Estimates, from a fitted model

# ML-estimated bandgap [eV]; ML-estimated maximum zone-centre phonon frequency [cm⁻¹]; ML-estimated bulk modulus B [gigapascals]; ML-estimated volume per atom [Å³]; ML-estimated thermal conductivity [W/m·K]
YbCdO3: 3.35 625 143 13.1 4.4
Tl0.1GeCu0.9SP: 1.48 421 73 19.3 3.2
Cs(SiSe2)2: 2.68 513 13.9 31 0.9
Cl7Rb3Zn2 (I4/mmm): 5.87 304 18.5 29 0.80
CaCu0.2Ag0.8Sb: 0.66 211 53 25 1.5
CaTb2O4: 5.14 620 119 14.2 2.0
Be2.7Mg0.3As2: 1.36 577 79 14.8 10
HgIn4As3.8P0.2Se: 0.31 280 57 28 2.0
Y1.988Ca0.012Se3: 2.19 228 59 27 2.2
Co0.6Fe0.4F3: 2.79 617 21.9 12.6 3.4
Pb3InO4Cl (I4/mcm): 2.88 623 36.7 19.5 1.3
Rb0.8Na0.2Nb2PSe10: 1.37 457 21.0 27 0.8
Ti2Nb2H12Cl3O11: 2.51 3020 30.5 11.6 2.0
RbBi3O5: 2.71 644 31.1 19.0 1.2
K6.94Ba0.06TaAs4: 1.22 290 18.7 34 0.8
La0.8Ce0.2P3O9: 7.13 1280 64 13.8 3.1
Cu1.96Co0.04PbO2: 1.77 623 59 15.0 1.4
Cs2SnBr5.51Cl0.49: 2.97 240 11.1 35 0.49
Sr2ZrIrO6: 0.86 758 173 13.0 2.9
AlN0.99Se0.01: 5.99 739 210 10.5 110
ordered NaAl0.5In0.5Se2: 2.82 361 28.6 26 1.0
AgAl6P5Se14: 2.20 520 28.7 24 1.5
Sm3.96Er0.04Se3O4: 1.85 478 88 19.1 2.5
Pt0.1Si0.9Ge: 0.77 396 88 19.7 9